These calculated values have been blurred a little, so none is exact.

The max. E_TS over solute jumps that approximate hybrid DFT (HSE06) assigns to vacancy-mediated Mg diffusion on the Zr sublattice in monoclinic ZrO2 (-6 charge state) (remark: The guest and the vacancy have formal charges of one sign, so they may repel, and be kept together only by the definition) is about 1.62 eV.
Our approximate r2SCAN+rVV10 with HSE06 band edges estimate of the hole Schottky barrier for Fm-3m Pd(110) on F-43m BAs(110) (remark: this method failed a lab check: a barrier's change between two metals on one substrate) is about 0.31 eV.
For Pm-3m HfRu(110) on Fd-3m La2Hf2O7(110) (remark: this method failed a lab check: work of separation), the work per unit area to separate the interface into two free surfaces at the approximate r2SCAN+rVV10 level of theory is about 1.09 J/m^2.
The approximate r2SCAN+rVV10 with HSE06 band edges result for the band offset VBM(film) − VBM(substrate) of Pnma GeSe(001) on Pn-3m SiC2N4(110) is 2.58 eV.
Within approximate DFT (r2SCAN), the solute segregation energy at the strongest trapping site for fluorine in nickel at 700 K comes to about -1.14 eV.
